Machine-learning estimates, not calculations

* tetragonal Ti₂N(111)/cubic Al(111) stack: ML-r²SCAN+rVV10 work of separation 3 J/m²